1. B5O3N3 in P-62m, hexagonal, (11-21) facet: ML-r²SCAN surface energy per unit area 1.76 J m⁻²
2. BaBi2O4 in P42/mbc, tetragonal: ML-r2SCAN+rVV10 predicted VBM–CBM gap 2.87 eV
3. tetragonal TaRu, (100) facet: ML-r²SCAN work function 4.00 eV
4. a-Al0.65Co0.35: ML-r²SCAN (remark: a learned potential made the glass) material density 4.76 g/cm3
5. Im-3m Nb(110) on P-62m Pd2Si(10-10): ML-r2SCAN+rVV10 (remark: this method failed a lab check) work of separation 4.07 J m⁻²
6. TiPdCu2Zn in Fddd, orthorhombic: ML-r²SCAN plasma frequency ωp 3.05 eV
7. non-crystalline Ga0.12Ge0.14As0.2Te0.38Se0.16: an ML model of a learned potential mass density ρm 5.01 g/cm3
8. Na2Tc3(AsN4)3 in C2/c, monoclinic: ML-r²SCAN valence-band hole effective mass 3.19 m_0
9. Ag2PbTe3 in Imm2, orthorhombic, (010) facet: ML-r²SCAN surface energy per unit area 0.20 J m⁻²
10. non-crystalline Co0.3Fe0.28B0.42: ML-r²SCAN (remark: a learned potential made the glass) energy of formation from the elements -0.05 eV/atom
11. FeGe4SO3 in Cc, monoclinic, V_O[0], under oxygen-rich conditions: ML-r2SCAN+rVV10 defect formation enthalpy ΔHf 3.72 eV
12. PtCoO2(0001) deposited on LaCuO2(01-12): ML-r2SCAN+rVV10 with HSE06 band edges (remark: this method failed a lab check) electron Schottky barrier 1.93 eV